Estimates for ideal, clean interfaces

crystal & method & remark & work of separation per unit area [J m⁻²] \\
\hline
NdHg(111) grown on Ge(111) & ML-r2SCAN+rVV10 & this method failed a lab check: work of separation & 2.13 \\
P-3m1 HfSe2(0001) on R-3c GaF3(0001) & ML-r2SCAN+rVV10 & - & 0.12 \\
CoSn$_{2}$(101) grown on TiTe$_{2}$(0001) & ML-r2SCAN+rVV10 & - & 0.56 \\
Ti$_{2}$N(210) grown on NiSi$_{2}$(110) & ML-r2SCAN+rVV10 & - & 3.28 \\